A fitted model's guesses for materials that may not exist (not first-principles results):

- a-(SiO₂)₀.₉₆(SrO)₀.₀₄: ML-HSE06 (remark: a learned potential made the glass) predicted bandgap energy with band tails included 5.88 eV